BaLaLiS3 (P-1)
functional: ML-r2SCAN+rVV10 shifted to the HSE06 gap
static electronic birefringence: 0.048

Rb3Ti2Cl9 (P21/m)
functional: ML-r2SCAN+U+rVV10 shifted to the HSE06 gap
static electronic birefringence: 0.030

GeTe10Pb12S3 (Cm)
functional: ML-r2SCAN+rVV10 shifted to the HSE06 gap
static electronic birefringence: 0.122

Sn3B3O7F (Pna2_1)
functional: ML-r2SCAN shifted to the HSE06 gap
static electronic birefringence: 0.044

Zn6Si3O11(OH)2 (P-1)
functional: ML-r2SCAN shifted to the HSE06 gap
static electronic birefringence: 0.0168

Ba3Te2Se (P-3m1)
functional: ML-r2SCAN+rVV10 shifted to the HSE06 gap
static electronic birefringence: 0.0032

SnRb3Cu2As2 (Pm)
functional: ML-r2SCAN+rVV10 shifted to the HSE06 gap
static electronic birefringence: 0.60

MgVFe3I8Cl6 (P3m1)
functional: ML-r2SCAN+U+rVV10 shifted to the HSE06 gap
static electronic birefringence: 0.172

CdC6P2H4Br2 (P21)
functional: ML-r2SCAN+rVV10 shifted to the HSE06 gap
static electronic birefringence: 0.202

VO2(SbO3) (Cc)
functional: ML-r2SCAN+rVV10 shifted to the HSE06 gap
static electronic birefringence: 0.121

C14H12CoN4O2 (C2/c)
functional: ML-r2SCAN+rVV10 shifted to the HSE06 gap
static electronic birefringence: 0.227

AgCr5S8 (Cm)
functional: ML-r2SCAN shifted to the HSE06 gap
static electronic birefringence: 0.106

FePaNbO6 (P-31c)
functional: ML-r2SCAN+U shifted to the HSE06 gap
static electronic birefringence: 0.114

Sr2Ni2PdPtO8 (P-4)
functional: ML-r2SCAN+U shifted to the HSE06 gap
static electronic birefringence: 0.228

RbYGeS3 (P2_1/m)
functional: ML-r2SCAN+rVV10 shifted to the HSE06 gap
static electronic birefringence: 0.46

RbNaGe2As2 (P3m1)
functional: ML-r2SCAN+rVV10 shifted to the HSE06 gap
static electronic birefringence: 0.41

SrS6Se11 (Cc)
functional: ML-r2SCAN+U shifted to the HSE06 gap
static electronic birefringence: 0.30

Sr2PdZrO6 (P21/c)
functional: ML-r2SCAN shifted to the HSE06 gap
static electronic birefringence: 0.0083

Na3CuMg2F9 (C2/m)
functional: ML-r2SCAN shifted to the HSE06 gap
static electronic birefringence: 0.0143

NaZn4P3 (P4/mmm)
functional: ML-r2SCAN shifted to the HSE06 gap
static electronic birefringence: 0.109

BaY2Si2S8 (Cc)
functional: ML-r2SCAN shifted to the HSE06 gap
static electronic birefringence: 0.036

Fr2EuCl4 (I4/mmm)
functional: ML-r2SCAN+rVV10 shifted to the HSE06 gap
static electronic birefringence: 0.0131

TlAl3As4 (Pmn2_1)
functional: ML-r2SCAN+rVV10 shifted to the HSE06 gap
static electronic birefringence: 0.058

SnSO3 (P2_1/m)
functional: ML-r2SCAN shifted to the HSE06 gap
static electronic birefringence: 0.093

C9H15AlNO7P2 (Cc)
functional: ML-r2SCAN+rVV10 shifted to the HSE06 gap
static electronic birefringence: 0.089

Sc2Zr3O9 (C2/m)
functional: ML-r2SCAN+rVV10 shifted to the HSE06 gap
static electronic birefringence: 0.081

CsCu2H3Te2O10 (C2/m)
functional: ML-r2SCAN shifted to the HSE06 gap
static electronic birefringence: 0.092

BaSm2NiO5 (Immm)
functional: ML-r2SCAN+U shifted to the HSE06 gap
static electronic birefringence: 0.035

PbZnO3 (Pnma)
functional: ML-r2SCAN shifted to the HSE06 gap + SOC
static electronic birefringence: 0.071

C10H10Cl4NiN2 (C2/c)
functional: ML-r2SCAN+rVV10 shifted to the HSE06 gap
static electronic birefringence: 0.270

Fr2Zr(BO3)2 (R-3m)
functional: ML-r2SCAN shifted to the HSE06 gap
static electronic birefringence: 0.077

Zr7SiO16 (P1)
functional: ML-r2SCAN shifted to the HSE06 gap
static electronic birefringence: 0.058